| Compound | Method | Remark | Work of separation (WoS) [J/m2] |
|---|---|---|---|
| Os(0001) on CoSi2(110) (fluorite structure) | ML-r²SCAN+rVV10 | this method failed a lab check | 4.8 |